These calculated values have been blurred a little, so none is exact

A substitutional W impurity at the Hf site paired with a missing Hf atom (W_Hf–v_Hf) in monoclinic hafnium zirconate (HfZrO4) (Pc) (ordered alloy phase) was studied in approximate HSE06 hybrid DFT (remark: W_Hf–v_Hf can rearrange into a lower defect; a level of W_Hf–v_Hf may be missing), where its (2−/3−) level relative to the valence band maximum equals 4.55 eV.

Within approximate r2SCAN meta-GGA, Br interstitial migration in tetragonal titania (TiO2) (P42/mnm) (rutile, charge state -1) (remark: In r2SCAN another form that isn't compact lies up to 0.2 eV below the one that the barrier counts from; The lowest form's or the saddle's largest moves, in the smaller cell and then in HSE06, add up to over 0.8 Å, so HSE06's value is less sure) is found to have a migration barrier for 3D percolation of 1.51 eV.